Surrogate-model predictions

Q: What does ML-hybrid DFT (HSE06) give for a pair made of substitutional arsenic on the oxygen site and substitutional strontium on the hafnium site in monoclinic hafnium dioxide (remark: shallow levels aren't counted)?
A: The (+1/+3) defect level above the top of the valence band is 2.25 eV.